Machine-learning estimates, not calculations

[surrogate r2SCAN+rVV10] Fm-3m Al(110) on P-1 CaGe2O5(100) (remark: this method failed a lab check: work of separation): work of separation = 1.86 J/m²
[surrogate r2SCAN+rVV10] MoB(001)/Ca4Al6O13(100) junction (remark: this method failed a lab check: work of separation): work of separation = 1.08 J/m²
[surrogate r2SCAN+rVV10] NbRu(101)/Ti5Si3(10-10) junction: work of separation = 4.62 J/m²
[surrogate r2SCAN+rVV10] MgMoN2(10-12)/AlGaAs2(001) [zincblende (100)] junction: work of separation = 1.2 J/m²
[surrogate r2SCAN+rVV10] Cmcm ZrSi(001) on Fm-3m SrO(100) (remark: this method failed a lab check: work of separation): work of separation = 1.11 J/m²
[surrogate r2SCAN+rVV10] TaB2(0001)/BaPdS2(110) junction (remark: this method failed a lab check: work of separation): work of separation = 2.77 J/m²
[surrogate r2SCAN+rVV10] Co2B(110)/MgI2(0001) junction (remark: this method failed a lab check: work of separation): work of separation = 0.68 J/m²
[surrogate r2SCAN+rVV10] VN(100)/PrH2(110) junction: work of separation = 1.58 J/m²